README: all listed values are machine-learned estimates of what the stated method would give and should not be cited as calculations or measurements. Some random noise has been added.

What does surrogate HSE06 give for the interstitial binding energy (relative to the existing neutral cluster and a distant neutral interstitial, positive if bound) of Co at an interstitial site trapped by a monovacancy with three B substituted in its first shell in Ge? 3.1 eV.
The surrogate HSE06 value of the pairing energy (isolated neutral defects minus neutral pair, positive if bound) for Mo on a host lattice site paired with N at a site normally held by Ge at nearest-neighbour distance in Ge is about 2.7 eV.
According to surrogate HSE06, the binding energy of the added interstitial for a single C interstitial added to the Te3V cluster in silicon (remark: all defects neutral) equals 0.8 eV.
Turning to one B atom in an interstitial position and the Se_Si substitutional defect on neighbouring sites in SiGe (F-43m) (remark: all defects neutral), the surrogate HSE06 defect-pair binding energy amounts to 1.08 eV.
The entry for Fe at a site normally held by Si next to the Zr interstitial in SiGe, ordered as zinc blende (the real alloy is random) records the surrogate HSE06 neutral complex binding energy as about 2.30 eV.
For a system consisting of Ga occupying one Ge site as a nearest neighbour of a single Pd atom replacing Si in SiGe, ordered as zinc blende (the real alloy is random) (remark: all defects neutral), the surrogate HSE06 pair binding energy is 0.2 eV.
According to surrogate HSE06, the complex binding energy (sum of the two neutral formation energies minus that of the neutral pair) for an interstitial O atom immediately neighbouring Au on the Si sublattice in Si (Fd-3m) equals 0.4 eV.
At the surrogate HSE06 level, the pair binding energy (energy of the isolated neutral defects minus that of the neutral pair) for a single B interstitial and one Ba atom in place of a host Si atom in adjacent positions in the SiGe, ordered as zinc blende (the real alloy is random) lattice is 2.62 eV.
According to surrogate HSE06, the defect-pair binding energy for the Ti interstitial and an extra Cu atom between lattice sites side by side in silicon (remark: all defects neutral) equals about 0.9 eV.
Within the surrogate HSE06 approximation, the stepwise interstitial binding energy for interstitial Pd added to a single In3V defect in silicon (remark: all defects neutral) takes the value 2.0 eV.
The surrogate HSE06 pair binding energy (energy of the isolated neutral defects minus that of the neutral pair) for the nearest-neighbour configuration of the Y_Ge substitutional defect and the W interstitial in SiGe is 1.71 eV.
The surrogate HSE06 result for the interstitial binding energy (relative to the existing neutral cluster and a distant neutral interstitial, positive if bound) of a vacant site bordered by one Bi in substitutional positions in Ge (Fd-3m) after capturing an interstitial H atom is 1.7 eV.
According to surrogate HSE06, the defect-pair binding energy (all species neutral, positive for attraction) for a defect pair in SiGe, ordered as zinc blende (the real alloy is random) with one Zr atom in an interstitial position next to Co occupying one Ge site equals about 2.2 eV.
Within surrogate HSE06, the pair binding energy (energy of the isolated neutral defects minus that of the neutral pair) for a single Re atom replacing Ge directly beside the Ca-on-Ge substitution in germanium comes to 1.87 eV.
Estimated neutral-pair binding energy for substitutional vanadium on the Si site as a nearest neighbour of a substitutional B atom in silicon (surrogate HSE06): 1.7 eV.
Checked the surrogate HSE06 neutral binding energy (referenced to the two isolated neutral defects, positive if pairing is favoured) for the 1NN complex of substitutional Pd on the Ge site with the Pd_Ge substitutional defect in SiGe, ordered as zinc blende (the real alloy is random) and got 0.5 eV.
Here the interstitial trapping energy for an extra Cu atom between lattice sites attached to the Ge3V complex in Si (remark: all defects neutral) is given by surrogate HSE06 as 3.4 eV.
Density functional theory with surrogate HSE06 puts the binding energy for substitutional Pt with the O_i defect as its nearest neighbour in silicon (remark: all defects neutral) at 0.1 eV.
